Estimated by a model fitted to DFT

diamond cubic Si (Fd-3m), Se–Li complex (Se_Si–Li_i)
functional: surrogate HSE06
binding energy E_b for E_F = E_v + E_g/2 (isolated defects minus complex): 0.16 eV